Surrogate-model predictions

surrogate HSE06 gives Ge on Be's site next to N on O's site in wurtzite BeO a binding energy associated with Ge_Be(+2) + N_O(-1) → Ge_Be–N_O(+1) of 3.1 eV.
ML-HSE06 gives the Hf_La-S_O complex in hexagonal La2O3 a pair binding energy at total charge +1 of 0.63 eV.
estimated HSE06 predicts that a Ga atom occupying an O site paired with an extra, interstitial N atom in rock-salt MgO (remark: shallow levels aren't counted) has a ε(+4/+2) referenced to the valence band edge of 1.75 eV.
ML-predicted HSE06 predicts that a complex of a B atom occupying a Si site and Ba substituting for Ge in SiGe, ordered as zinc blende (the real alloy is random) (remark: shallow levels aren't counted) has a +1/0 thermodynamic level below the CBM of 0.71 eV.
ML-HSE06 gives an As atom occupying an Al site next to B replacing an Al atom in theta-Al2O3 (space group C2/m) a binding energy of the complex formed via As_Al(0) + B_Al(0) → As_Al–B_Al(0) of 0.36 eV.
ML-predicted HSE06 gives a complex of Te in place of one O atom and interstitial Cu in wurtzite ZnO (space group P63mc) (remark: shallow levels aren't counted) a +2/+1 ionization level above the VBM of 0.94 eV.
ML-r2SCAN gives the N interstitial in Co (hcp) a migration barrier of 1.17 eV.
surrogate HSE06 gives calcium on the germanium site next to a germanium vacancy in rutile GeO2 a binding energy of the -6 complex of -1.8 eV.